Within ML-RPBE, the (10-12) surface of hexagonal RhSb [P6₃/mmc] is found to have an adsorption energy of OH calculated with the RPBE functional of 0.44 eV.
Within ML-RPBE, the (101) surface of orthorhombic BaCa₅Ni₂O₈ [Cmmm] is found to have a RPBE-calculated nitrogen adsorption energy ΔE_N* of 1.63 eV.
The (10-14) surface of rhombohedral Bi₇Te₁₀ [R32] was studied in an ML model of the study of adsorption in HSE06 (starting from r2SCAN+rVV10's structures), where its HSE06 adsorption energy of NH₃ equals -0.62 eV.
The (001) surface of orthorhombic Cr₄Ga₇Fe₂Ni₅Pt [Pmmn] was studied in ML-r2SCAN meta-GGA, where its r2SCAN-calculated fluorine adsorption energy ΔE_F equals -0.70 eV.